ML estimates for real and hypothetical materials (not simulated directly).

Within ML-r2SCAN, the (221) surface of Nb₃Al₂ (P4/mbm) is found to have a specific surface energy of 2.49 J m-2. Within ML-r2SCAN+rVV10 with HSE06 band edges, the Sc₂Si₂O₇ (111)/V (110) interface is found to have an n-SBH of 1.76 eV. BaHf(AsO₄)₂ (P3̄) was studied in ML-r2SCAN, where its shear modulus G equals 28.4 GPa. InAs0.75P0.25/InAs0.4375P0.5625 on InSb(001) was studied in ML-HSE06+SOC (remark: this method failed a lab check), where its CBM of InAs₀.₄₃₇₅P₀.₅₆₂₅ relative to InAs₀.₇₅P₀.₂₅ equals 0.13 eV. Within ML-r2SCAN, the (0001) surface of Y₃Sr₂In₄Si₂ (P3̄m1) is found to have an electron work function of 2.38 eV. 1L-Sb₂Te₃ supported on Rh (111) was studied in ML-r2SCAN+rVV10, where its unrelaxed work of separation W_sep equals 2.00 J m-2. CuVF₄ (P1̄) was studied in ML-r2SCAN+U, where its m_e* equals 6.3 mₑ. Within ML-r2SCAN, the (101) surface of La₁₀Al₂Zn₁₁Cu₆ (Imma) is found to have a specific surface energy of 0.99 J m-2. Rh₉Mn₂Pt (P4/mmm) was studied in ML-r2SCAN, where its E_f equals -0.16 eV atom⁻¹. rhodium containing dissolved palladium at 500 kelvin was studied in ML-r2SCAN, where its GB segregation free energy equals -0.24 eV. The (111) surface of MgFe₂V₂O₈Cl₂ (C2/m) was studied in ML-r2SCAN, where its VBM depth below vacuum equals 7.36 eV. Within ML-r2SCAN+rVV10, glassy Si₂₆.₂Al₉.₂O₆₁.₄N₃.₂ (remark: a learned potential made the glass) is found to have a density (d) of 2.40 g/cm3.